Surrogate-model predictions

formula & space group & system & method & remark & result \\
\hline
wurtzite BeO & No. 186 & defect pair of an interstitial fluorine atom and an interstitial iron atom & ML-estimated HSE06 hybrid DFT & shallow levels aren't counted & donor ionization energy (0/+1) 5.15 eV \\
cubic C & No. 227 & defect pair of silicon at a substitutional site and an interstitial chlorine atom & ML-predicted HSE06 hybrid DFT & shallow levels aren't counted & (0/+1) CTL above the VBM 2.98 eV \\
monoclinic HfO2 & No. 14 & defect pair of a hafnium-on-oxygen antisite defect and an interstitial hydrogen atom & ML-HSE06 hybrid DFT & - & binding energy E_b (E_F = E_v + E_g/2, energy cost of separating the pair) 0.28 eV \\
α-quartz SiO2 & No. 154 & defect pair of an interstitial fluorine atom and an oxygen interstitial & estimated HSE06 hybrid DFT & shallow levels aren't counted & (−3/−1) CTL above the VBM 5.3 eV \\
bixbyite In2O3 & No. 206 & defect pair of copper incorporated on the indium sublattice and zinc incorporated on the indium sublattice & estimated HSE06 hybrid DFT & - & binding energy E_b (Cu(In) (q = +1) + Zn(In) (q = +1) → (Cu(In)-Zn(In)) (q = +2), energy cost of separating the pair) 0.44 eV \\
4H-SiC & - & defect pair of antimony incorporated on the silicon sublattice and antimony incorporated on the silicon sublattice & ML-estimated HSE06 hybrid DFT & - & binding energy E_b (n-type limit, E_F = E_c, energy cost of separating the pair) -0.3 eV \\
baddeleyite (ZrO2) & - & defect pair of strontium incorporated on the zirconium sublattice and tellurium incorporated on the oxygen sublattice & ML-HSE06 hybrid DFT & - & binding energy E_b (Sr(Zr) (q = 0) + Te(O) (q = +2) → (Sr(Zr)-Te(O)) (q = +2), energy cost of separating the pair) 2.68 eV \\
ZnSe & - & defect pair of beryllium incorporated on the zinc sublattice and gallium incorporated on the zinc sublattice & ML-HSE06 hybrid DFT & - & binding energy E_b (p-type limit, E_F = E_v, energy cost of separating the pair) 0.1 eV \\
GaN & - & defect pair of silicon incorporated on the nitrogen sublattice and an interstitial nickel atom & estimated HSE06 hybrid DFT & - & binding energy E_b (Si(N) (q = +1) + Ni(i) (q = +1) → (Si(N)-Ni(i)) (q = +2), energy cost of separating the pair) 0.75 eV \\
MgO & - & defect pair of tin incorporated on the magnesium sublattice and an interstitial copper atom & estimated HSE06 hybrid DFT & - & binding energy E_b (p-type limit, E_F = E_v, energy cost of separating the pair) -1.91 eV \\
rhombohedral LaAlO3 & R-3c & Ba on La's site next to Ga on O's site & estimated HSE06 hybrid DFT & - & binding energy E_b (Ba(La) (q = -1) + Ga(O) (q = +3) → (Ba(La)-Ga(O)) (q = +2), energy cost of separating the pair) 0.78 eV \\
monoclinic ordered Hf0.5Zr0.5O2 & No. 7 & defect pair of iron incorporated on the zirconium sublattice and gallium incorporated on the oxygen sublattice, ordered alloy & surrogate HSE06 hybrid DFT & - & binding energy E_b (Fe(Zr) (q = -1) + Ga(O) (q = +2) → (Fe(Zr)-Ga(O)) (q = +1), energy cost of separating the pair) 2.55 eV \\
h-BN & No. 194 & defect pair of beryllium incorporated on the boron sublattice and copper incorporated on the boron sublattice & ML-estimated HSE06 hybrid DFT & shallow levels aren't counted & (−2/−1) CTL above the VBM 2.64 eV \\
GaAs & - & defect pair of molybdenum incorporated on the gallium sublattice and an interstitial cobalt atom & ML-predicted HSE06 hybrid DFT & shallow levels aren't counted & (0/+1) CTL above the VBM 0.77 eV \\
alpha-Al2O3 & - & defect pair of calcium incorporated on the aluminum sublattice and hafnium incorporated on the aluminum sublattice & surrogate HSE06 hybrid DFT & shallow levels aren't counted & acceptor ionization energy (−1/0) 7.19 eV \\
cubic Cu2O & No. 224 & diffusion of interstitial lanthanum, cuprite, q = +3 & ML-predicted HSE06 hybrid DFT & - & migration barrier 0.92 eV \\